Surrogate-model predictions

{"compound": "Pd(111)/LaOCl(001)", "method": "estimated r2SCAN+rVV10", "remark": "this method failed a lab check: a work of adhesion's change between two substrates", "ideal work of separation (W_sep) [J/m²]": 0.72}
{"compound": "I4/mmm CsAuCl3(112) on Fm-3m BaTe(100)", "method": "estimated r2SCAN+rVV10", "separation work [J/m²]": 0.21}
{"compound": "Pm-3m SmRh(110) on Ibam Ba2ZnAs2(010)", "method": "estimated r2SCAN+rVV10", "remark": "this method failed a lab check: work of separation", "separation work [J/m²]": 1.1}
{"compound": "CoSn(10-10)/TaSi2(10-11) stack", "method": "estimated r2SCAN+rVV10", "separation work [J/m²]": 3.1}
{"compound": "body-centered cubic W(110)/KTaO3(110) stack", "method": "estimated r2SCAN+rVV10", "remark": "this method failed a lab check: work of separation", "separation work [J/m²]": 1.79}
{"compound": "Pnma LaScO3(100) on F-43m InP(110)", "method": "estimated r2SCAN+rVV10", "separation work [J/m²]": 1.33}
{"compound": "Pt(111)/Nb2O5(110)", "method": "estimated r2SCAN+rVV10", "remark": "this method failed a lab check: a work of adhesion's change between two substrates", "ideal work of separation (W_sep) [J/m²]": 1.11}
{"compound": "LaGa2(0001)/Cd(0001) stack", "method": "estimated r2SCAN+rVV10", "separation work [J/m²]": 1.64}
{"compound": "TiTe2(0001)/Cu3PSe4(010) stack", "method": "estimated r2SCAN+rVV10", "remark": "this method failed a lab check: work of separation", "separation work [J/m²]": 0.35}
{"compound": "Li(100)/TiSi(001) stack", "method": "estimated r2SCAN+rVV10", "separation work [J/m²]": 1.79}
{"compound": "NdMg2(111)/SrPd5(0001) stack", "method": "estimated r2SCAN+rVV10", "separation work [J/m²]": 3.8}
{"compound": "Al3Sc(111)/CaO(110)", "method": "estimated r2SCAN+rVV10", "remark": "this method failed a lab check: a work of adhesion's change between two substrates", "ideal work of separation (W_sep) [J/m²]": 1.88}